Values estimated by a neural network

SrCo(PO4)2 in R-3, #148 / ML-r2SCAN+U / electron density of states mass: 14 m_e
Ir(111)/rock salt-type ScN(001) stack / ML-r2SCAN+rVV10 / spacing: 2.3 Å